A fitted model's guesses for known or invented materials.

film of a-Zr2P2O9 on GaN; ML-r2SCAN with hybrid band edges (remark: a learned potential made the glass; this method failed a lab check); CBO (Zr2P2O9 minus GaN) 2.85 eV
AgZnInSe3 (space group Cm), As on Se's site; ML-r2SCAN+rVV10 with HSE06 band edges (remark: further charges may be stable); (0/−) acceptor level above the valence band 0.34 eV
Cs2MgGe4 (space group F-43m), temperature: 300; ML-DFT-r2SCAN; r2SCAN-BTE orientationally averaged lattice thermal conductivity at 300 K in the isotopically pure limit 0.51 W/m-K
amorphous La21.8Hf16.5Mg6.2O22.8N32.7; ML-r2SCAN+rVV10 (remark: a learned potential made the glass); mass density ρm 7.19 g/cm³
BaSi2BiBSe6 (space group Aea2); ML-r2SCAN+rVV10; hole effective mass mh* 1.44 m₀
Ta2Se contact to GaAs(110); ML-r2SCAN with HSE06 band edges (remark: this method failed a lab check); electron injection barrier 0.59 eV
Na3AgO2F2 (space group Cmmm, No. 65); ML-DFT-r2SCAN; me* 1.53 m₀
ZnIn4P4S (space group R3m, No. 160), Pt replacing In; an ML model of the study of a defect (r2SCAN+rVV10, against HSE06's band edges) (remark: further charges may be stable); defect formation energy E_f (EF at midgap, most favorable chemical potentials) 2.75 eV
ZnMn(BO3)2 (space group R-3c, No. 167); ML-DFT-r2SCAN; bulk modulus B0 186 GPa
MgCu2GeSb4Te5S5 (space group P-1), temperature: 300; ML-DFT-r2SCAN; r2SCAN-BTE orientationally averaged lattice thermal conductivity at 300 K in the isotopically pure limit 0.86 W/m-K
K4BeAs2 (space group R-3m); ML-r2SCAN+rVV10; estimated band-gap energy 1.23 eV
film of a-Hf0.6Sc0.4O1.8 on GaN; ML-r2SCAN with hybrid band edges (remark: a learned potential made the glass; this method failed a lab check); CBO (Hf0.6Sc0.4O1.8 minus GaN) 1.82 eV